Estimates, from a fitted model

For each compound: ML-estimated elastic constant C11 [gigapascals]; ML-estimated volume modulus [GPa]; ML-estimated atomic volume [Å³]; ML-estimated linear thermal expansion coefficient [10⁻⁶/K]
RuSe₀.₉₅S₀.₉₅: 347 170 15.98 8.0
xenotime-type ErAsO₄: 256 140 12.84 5.4
LaRu₄Cd₁₂ [No. 204]: 141 90 20.2 14.4
F₂: 6.3 4.0 15.15 44.1
MoTiV: 255 180 15.51 8.0
SrMnCo₂Si₃: 209 110 15.63 11.9
HNO₃ [No. 173]: 25.3 14 10.83 38.1
HfScPSe6: 71 30 24.9 12.9
Cs₂ScAgCl₆ [No. 225]: 47.2 27 28.8 25.1
KAgSO₄: 61 42 14.64 23.5
Rb3Ni5Cl13: 38.1 22 23.9 27.6
SeF₆: 8.9 6.9 14.77 35.3
Ba2O: 34.2 16 41.3 26.2
Si0.97Sn0.03: 149 90 20.5 2.9
NI3: 13.6 8 36.8 40.2
Sr₃FeSb₂O₉: 215 140 12.97 9.9
Mo₃As₇ [No. 229]: 251 150 17.10 10.1
Fe₈.₂₂₉Pt₁.₆₂₅Si₂.₈₉₄₃Al₀.₂₅₁₇: 239 180 12.19 12.1
BaHo₂H₈: 122 57 11.73 14.0
MgP: 112 62 19.67 11.7
CsBaF₃: 66 37 23.5 23.9
Ge₂O: 86 43 18.06 15.2
KTe₃: 29.7 16 36.4 29.5
LuSi₆: 170 100 18.52 7.8